Crystal & Space group & Case & Theory & Remark & Result \\
\hline
amorphous SiO2/HfO2 interface modified by an oxide layer of 75 at.% Sr and 25 at.% Ba on a cation basis & - & - & ML-DFT (r2SCAN) & a learned potential made the glass; this method failed a lab check; the HfO2 is largely crystalline & change in threshold voltage -1.231 V \\
LaSr2Zn3 intermetallic & P4/mmm & V_La^×, La-rich & ML-DFT (r2SCAN) & - & E_form 1.85 eV \\
WRh3/Si(111) interface, with segregated In & - & - & ML-r²SCAN with HSE06 band edges & this method failed a lab check & electron Schottky barrier 0.67 eV \\
ScNb2VFe4 intermetallic & R3m & (21-31) face & ML-DFT (r2SCAN) & - & surface energy 2.40 J m-2 \\
bilayer NiTe & - & - & ML-r²SCAN+rVV10 & this method failed a lab check & separation energy per unit area 0.607 J m-2 \\
Al7BAsN9 & F-43m & N_Al & ML-hybrid DFT (HSE06) & further charges may be stable & (-1/0) CTL above the VBM 1.57 eV \\
Si–Sb–S glass (25 at.% Si, 5 at.% Sb and 70 at.% S) & - & - & an ML model of a learned potential & - & mass density ρ_m 1.90 g cm⁻³ \\
ordered Si0.75Sn0.25O2 & P2 & Hf_Sn & ML-DD-RSH-CAM & further charges may be stable & (-1/0) CTL above the VBM 7.50 eV \\
P2/c MgWO4(010) on I-42d CuInS2(110) & - & - & ML-r²SCAN+rVV10 & this method failed a lab check & work of separation per unit area 0.55 J m-2 \\
Gd2MgSiO6 & P21/c & at 300 K & ML-DFT (r2SCAN) & - & κ_L (isotopically pure) 6.9 W/m-K \\
gold chromium sulfide (AuCr4S8) & F-43m & - & ML-hybrid DFT (HSE06) & - & predicted band-gap energy 0.00 eV \\
K3AsO4 & Pc & - & ML-DFT (r2SCAN) & - & direction-averaged coefficient of linear thermal expansion (CLTE) at room temperature 23.4 ppm/K \\
Li2SrGeSe4 & I-42m & - & ML-r²SCAN, without spin-orbit coupling, over all directions & - & electron band mass 0.41 m₀ \\
P-1 CaGe2O5(10-1) covered by F-43m GaN(110) & - & - & ML-r²SCAN+rVV10 with HSE06 band edges & - & hole barrier from GaN into CaGe2O5 1.48 eV \\
Mg4CuNi3Ge4 & P2/c & - & ML-DFT (r2SCAN) & without LO-TO splitting & maximum zone-center phonon frequency (no LO-TO splitting) 292 cm^-1 \\
Zn3Cr2InSb5 & Pm & - & ML-r²SCAN+rVV10 & - & predicted band-gap energy 0.00 eV \\
amorphous In51Si15Se34 & - & - & ML-r²SCAN+rVV10 & a learned potential made the glass & formation energy -0.29 eV per atom \\
Zr2(PO4)2(SO4) & Cc & (20-1) face & ML-DFT (r2SCAN) & - & E_vac − E_VBM 8.01 eV \\
BaMgZn2Sb2As & P21/c & - & ML-DFT (r2SCAN) & - & hole mass 0.41 m₀ \\
ordered RaTa0.5Nb0.5Se3 & P-42m & - & ML-hybrid DFT (HSE06) & - & predicted band-gap energy 0.00 eV \\
crystalline MgW/ZrO2 interface & - & - & ML-DFT (r2SCAN) & a learned potential made the glass; this method failed a lab check & effective metal work function 3.57 eV \\
La2Si2O7 & P21/c & at 300 K & ML-DFT (r2SCAN) & - & κ_L (isotopically pure) 1.44 W/m-K \\
SrZrO3/La0.5Bi0.5Al0.25Sc0.75O3 heterojunction, pseudomorphic on SrTiO3(001) & - & - & an ML model of a dielectric-dependent hybrid+SOC & this method failed a lab check & electron barrier from SrZrO3 into La0.5Bi0.5Al0.25Sc0.75O3 -0.92 eV \\
tantalum tungsten boride (TaW3B4) & Pmm2 & (001) face & an ML model of the study of adsorption in HSE06 (starting from r²SCAN's structures) & - & adsorption energy E_ads of H at the HSE06 level -0.56 eV \\